Estimates for ideal, clean interfaces

According to surrogate r2SCAN+rVV10, Al(001)/β-silicon nitride-type Si3N4(10−10) (remark: this method failed its lab check) has a work of separation of 2.36 J m-2.
According to surrogate r2SCAN+rVV10, P63/mmc MoS2(0001) on P63/mmc Sc2O2S(0001) has a work of separation of 0.3 J m-2.